IrVTi₂ (P4₂/mmc) by ML-DFT (r2SCAN) => reflectance (550 nm) 63.8 %
IrFeMnTi (F4̄3m) by ML-DFT (r2SCAN) => reflectance (550 nm) 56.4 %
AlV₃Ni₄ (P4/mmm) by ML-DFT (r2SCAN) => reflectance (550 nm) 55.2 %
Ga₄MgRh₃La₂ (P4̄m2) by ML-DFT (r2SCAN) => reflectance (550 nm) 54.0 %
Zn₆Y₂Sr (P6/mmm) by ML-DFT (r2SCAN) => reflectance (550 nm) 58.8 %
CuPtLa₂Ge₂ (P6̄m2) by ML-DFT (r2SCAN) => reflectance (550 nm) 36.4 %
CrAu₇Ca₂ (P1) by ML-DFT (r2SCAN) => reflectance (550 nm) 58.3 %
Pd₄VHf₄P₄ (I4/m) by ML-DFT (r2SCAN) => reflectance (550 nm) 46.7 %